Estimated by a model fitted to DFT

titanium (10-11) (P63/mmc)/dimolybdenum carbide (101) (Pbcn) / surrogate r2SCAN+rVV10 / separation work 5.31 J m-2
Ce(001) on TaSi2(0001) (C40 structure) / surrogate r2SCAN+rVV10 (remark: this method has passed no lab check, and failed one on pairs that react) / ideal work of separation (W_sep) 3.05 J m-2
C2/m Al2O3(100) on Pm-3m TlBr(110) / surrogate r2SCAN+rVV10 / separation work 0.51 J m-2
Pm-3m PaIr3(110) on Cm ScAl3N4(010) [wurtzite (11-20)] / surrogate r2SCAN+rVV10 (remark: this method failed a lab check: work of separation) / separation work 2.47 J m-2
zinc (10-10) (P63/mmc)/rubidium chloride (110) (Fm-3m) / surrogate r2SCAN+rVV10 (remark: this method failed a lab check: work of separation) / separation work 0.32 J m-2
AgScO2 (01-12) (R-3m)/silicon (111) (Fd-3m) / surrogate r2SCAN+rVV10 / separation work 1.8 J m-2
tantalum carbide (100) (Fm-3m)/zirconium tritelluride (10-1) (P21/m) / surrogate r2SCAN+rVV10 / separation work 0.98 J m-2
Fd-3m LaRu2(100) on Pm-3n Mo3Ga(100) / surrogate r2SCAN+rVV10 / separation work 4.41 J m-2
Ti6Ge5 (010) (Ibam)/silicon (110) (Fd-3m) / surrogate r2SCAN+rVV10 (remark: this method failed a lab check: work of separation) / separation work 2.39 J m-2
Pnnm NiSb2(010) on P2/c InTaO4(110) / surrogate r2SCAN+rVV10 (remark: this method failed a lab check: work of separation) / separation work 0.83 J m-2
Cmc21 MoP2(111) on I4/mmm Cs2HgO2(101) / surrogate r2SCAN+rVV10 (remark: this method failed a lab check: work of separation) / separation work 0.33 J m-2
Ta5B6 (010) (Cmmm)/platinum diselenide (0001) (P-3m1) / surrogate r2SCAN+rVV10 / separation work 1.15 J m-2